Estimated by a model fitted to DFT

Formula & Space group & Case & Functional & Remark & (3+/1+) CTL above the VBM [eV] \\
\hline
monoclinic hafnium dioxide & No. 14 & (Ca$_{\mathrm{Hf}}$–N$_{\mathrm{i}}$) defect complex & ML-HSE & shallow levels aren't counted & 0.55 \\